A machine-learned model estimated all of the following values to approximate the stated functional; they are not calculations or measurements. Some random noise has been added.

Property: relaxed work of separation (impurity left on the energetically preferred surface); system: an overlayer of TiAl (101) on Hf-terminated SrHfO3 (101) (orthorhombic perovskite type) with an amount of phosphorus equivalent to 2/3 ML at the buried interface (remark: not checked against measurements); ML-r²SCAN value: 0.6 J/m².
The table lists the ML-r²SCAN segregation energy (energy change on moving the dopant from inside the semiconductor to its most stable interface site) for gold at an interstitial site sitting between the BaGe6 film and the Si (100) surface (remark: an idealized interface) as -2.8 eV.
This section concerns H on P's site next to Te on P's site in zinc-blende GaP (F-43m), whose binding energy (positive if they attract) (between neutral defects) in ML-HSE06 is 1.8 eV.
Density functional theory with ML-r2SCAN+rVV10 puts the relaxed work of adhesion for an interface holding nitrogen at 3.5 atoms per nm² between W (110) and MoN (10-11) (δ-MoN type) (remark: this method has passed no lab check, and failed one on pairs that react) at about 4.2 J/m².
The predicted solute segregation energy (energy with the dopant at its preferred interface site less that with it in the semiconductor) for the Zn_Ge substitutional defect at the boundary between Ge (100) and a film of RhGe (remark: an idealized interface), using ML-r²SCAN, is about -1.04 eV.
